Approximate values from a learned model for real and hypothetical materials (not simulated directly)

We ran ML-r²SCAN+rVV10 with HSE06 band edges on a hexagonal MoTe2 (0001)/SnO2 (110) stack and found that its valence band lineup (MoTe2 measured from SnO2) is 3.01 eV. We ran ML-r²SCAN+rVV10 with HSE06 band edges on a SiO2 (001) [P41212]/TlBiS2 (10-14) stack and found that its valence band lineup (SiO2 measured from TlBiS2) is -3.80 eV. When Pm-3m CsBr(100) on Pnma LaAsTe(001) is calculated with ML-r²SCAN+rVV10 with HSE06 band edges, the valence band lineup (CsBr measured from LaAsTe) is -3.33 eV. When a GaO2H (100)/AgLaOS (001) stack, lattice match 2 is calculated with ML-r²SCAN+rVV10 with HSE06 band edges, the valence band lineup (GaO2H measured from AgLaOS) is -4.38 eV. We ran ML-r²SCAN+rVV10 with HSE06 band edges on Fm-3m NaH(100) on Fm-3m PbS(110) and found that its valence band lineup (NaH measured from PbS) is -1.48 eV. We ran ML-r²SCAN+rVV10 with HSE06 band edges on a MgTa2O6 (101)/KDyS2 (10-14) stack, lattice match 2 (remark: 4f levels left out) and found that its valence band lineup (MgTa2O6 measured from KDyS2) is -2.03 eV. We ran ML-r²SCAN+rVV10 with HSE06 band edges on an AgCuS (010)/BaMg2Sb2 (0001) stack and found that its valence band lineup (AgCuS measured from BaMg2Sb2) is -0.50 eV. When a BaCu2O2 (001)/LiRhO2 (10-14) stack is calculated with ML-r²SCAN+rVV10 with HSE06 band edges, the valence band lineup (BaCu2O2 measured from LiRhO2) is -0.13 eV. We ran ML-r²SCAN+rVV10 with HSE06 band edges on a CaCrO4 (100)/trigonal SiO2 (10-11) stack, lattice match 2 and found that its valence band lineup (CaCrO4 measured from SiO2) is 0.47 eV. We ran ML-r²SCAN+rVV10 with HSE06 band edges on a Sr2SnS4 (010)/CaPtO3 (010) stack and found that its valence band lineup (Sr2SnS4 measured from CaPtO3) is -0.21 eV. When a CuAlSe2 (101)/CuBSe2 (103) stack is calculated with ML-r²SCAN+rVV10 with HSE06 band edges, the valence band lineup (CuAlSe2 measured from CuBSe2) is -0.33 eV. We ran ML-r²SCAN+rVV10 with HSE06 band edges on an Ar (100)/trigonal SiO2 (10-10) stack and found that its valence band lineup (Ar measured from SiO2) is -0.64 eV. When F-43m AlSb(110) on Cmcm Sr3Sn2O7(100) is calculated with ML-r²SCAN+rVV10 with HSE06 band edges, the valence band lineup (AlSb measured from Sr3Sn2O7) is 3.15 eV. We ran ML-r²SCAN+rVV10 with HSE06 band edges on Fm-3m SrTe(100) on P63/mmc WS2(0001) and found that its valence band lineup (SrTe measured from WS2) is 0.73 eV. When a Bi2O2Se (101)/RuSb2 (010) stack, lattice match 2 is calculated with ML-r²SCAN+rVV10 with HSE06 band edges, the valence band lineup (Bi2O2Se measured from RuSb2) is -0.44 eV. When I-42d CuGaSe2(101) on Fd-3m Sn(111), fit 2 is calculated with ML-r²SCAN+rVV10 with HSE06 band edges, the valence band lineup (CuGaSe2 measured from Sn) is -0.89 eV. When a Gd3BiO3 (001)/CdP2 (100) stack is calculated with ML-r²SCAN+rVV10 with HSE06 band edges (remark: 4f levels left out), the valence band lineup (Gd3BiO3 measured from CdP2) is 1.84 eV. We ran ML-r²SCAN+rVV10 with HSE06 band edges on a Li2O (111)/hexagonal BN (0001) stack, lattice match 2 and found that its valence band lineup (Li2O measured from BN) is 1.67 eV. When P4/nmm BaHI(001) on Fdd2 PtF4(010) is calculated with ML-r²SCAN+rVV10 with HSE06 band edges, the valence band lineup (BaHI measured from PtF4) is 1.88 eV. When a Cs2PtC2 (10-10)/Mg3Sb2 (10-11) stack is calculated with ML-r²SCAN+rVV10 with HSE06 band edges, the valence band lineup (Cs2PtC2 measured from Mg3Sb2) is -0.13 eV. We ran ML-r²SCAN+rVV10 with HSE06 band edges on a CdBr2 (0001) [4H polytype]/Mg3BN3 (10-10) stack and found that its valence band lineup (CdBr2 measured from Mg3BN3) is -3.24 eV. When a GaP (100)/rhombohedral Al2O3 (11-23) stack is calculated with ML-r²SCAN+rVV10 with HSE06 band edges, the valence band lineup (GaP measured from Al2O3) is 3.16 eV. When a K2PtS2 (011)/rhombohedral BaTiO3 (11-20) stack is calculated with ML-r²SCAN+rVV10 with HSE06 band edges, the valence band lineup (K2PtS2 measured from BaTiO3) is 2.64 eV. We ran ML-r²SCAN+rVV10 with HSE06 band edges on an InSb (110)/SrNb2O6 (010) stack and found that its valence band lineup (InSb measured from SrNb2O6) is 3.64 eV. We ran ML-r²SCAN+rVV10 with HSE06 band edges on a Bi2Te2Se (0001)/rhombohedral LaAlO3 (01-12) stack and found that its valence band lineup (Bi2Te2Se measured from LaAlO3) is 1.12 eV. When an As2O5 (100)/Ge (110) stack is calculated with ML-r²SCAN+rVV10 with HSE06 band edges, the valence band lineup (As2O5 measured from Ge) is -3.76 eV. When a PbS (111)/tetragonal BaTiO3 (100) stack is calculated with ML-r²SCAN+rVV10 with HSE06 band edges, the valence band lineup (PbS measured from BaTiO3) is 2.92 eV. When a NbFeSb (100)/SiO2 (001) [P41212] stack is calculated with ML-r²SCAN+rVV10 with HSE06 band edges, the valence band lineup (NbFeSb measured from SiO2) is 3.78 eV. When R-3m Sr2NBr(0001) on I-42d CuAlTe2(110) is calculated with ML-r²SCAN+rVV10 with HSE06 band edges, the valence band lineup (Sr2NBr measured from CuAlTe2) is -0.77 eV. We ran ML-r²SCAN+rVV10 with HSE06 band edges on a hexagonal Si3N4 (10-10)/CuAlS2 (110) stack and found that its valence band lineup (Si3N4 measured from CuAlS2) is -1.08 eV. We ran ML-r²SCAN+rVV10 with HSE06 band edges on a BaZrO3 (100)/SrS (100) stack and found that its valence band lineup (BaZrO3 measured from SrS) is -1.61 eV. When a ZnSe2 (100)/La2Hf2O7 (110) stack is calculated with ML-r²SCAN+rVV10 with HSE06 band edges, the valence band lineup (ZnSe2 measured from La2Hf2O7) is 2.17 eV.